Please note that all values here are machine-learned estimates of the indicated method's results, not actual calculations or measurements. Some random noise has been added.

If you need the E_b (positive if bound) for neutral pair from neutral constituents for a nearest-neighbor Cl_O–Cl_i pair in hexagonal lanthanum(III) oxide (P-3m1), surrogate HSE06 gives about 2.6 eV.
The surrogate HSE06 functional places the pair binding energy (positive means attraction) for neutral defects for a C-for-As substitution next to H at an interstitial site in AlAs (aluminum arsenide) at 2.7 eV.
For the calcium–chromium complex (Ca_{Si}–Cr_{Si}) in β-Si₃N₄, we find the surrogate HSE06 complex binding energy (positive if bound) for neutral defects to be 2.0 eV.
The table lists the surrogate HSE06 binding energy (positive if they attract) (between neutral defects) for the Zr(B)–F(N) pair in hexagonal boron nitride as 4.0 eV.
Modelling interstitial Na next to interstitial Nb in zinc-blende GaP (F-43m) with surrogate HSE06, one finds that the E_bind (> 0 is attractive) for neutral pair from neutral constituents is 1.0 eV.
[surrogate HSE06] The binding energy (positive means attraction) for neutral pair from neutral constituents for the Na_Si–Ti_i complex in beta-N4Si3 is 10.1 eV.
Applied to a vacancy–Zr defect pair (V_{Te}–Zr_{Zn}) in zincblende ZnTe, surrogate HSE06 gives the binding energy (positive if they attract) (between neutral defects) as about 0.43 eV.
Note that the surrogate HSE06 binding energy (positive if they attract) (between neutral defects) for a Ru dopant on an Al site complexed with an O interstitial in alpha-aluminium oxide is 0.6 eV.
In surrogate HSE06, the binding energy of the complex (neutral defects, energy cost of separating the pair) associated with the Se-Se pair (Se(O)–Se(O)) in rutile titanium(IV) oxide (#136) is about 1.3 eV.
Here the association energy (positive = bound) for neutral defects for Sb at the O position complexed with a Sc interstitial in wurtzite ZnO (P6₃mc) is given by surrogate HSE06 as 2.2 eV.
